Output of a DFT surrogate:

With ML-DFT-r2SCAN, we obtain for Ba3ScRuO6 in R-3c, #167 a mass per unit volume of 6.36 g/cm³. Calculations on CaYIr6B4 in Pmmm, #47 with ML-DFT-r2SCAN yield a L* (CIELAB colour) of 74.6.